Machine-learning estimates, not calculations

Task: estimate the surrogate r²SCAN+rVV10 result for Al(001) on a rhombohedral MoB2-type MoB₂(011̄2) substrate (remark: this method has passed no lab check, and failed one on pairs that react).
Answer: work of separation 3.28 J/m²